# Values estimated by a neural network

Formula & Space group & Functional & Imaginary part of the dielectric constant at a wavelength of 633 nm \\
\hline
cubic Hf$_{3}$Ga$_{2}$N & P4$_{1}$32 & ML-r2SCAN meta-GGA & 18.9 \\
orthorhombic Gd$_{3}$Zn & Pnma & ML-r2SCAN meta-GGA & 17.3 \\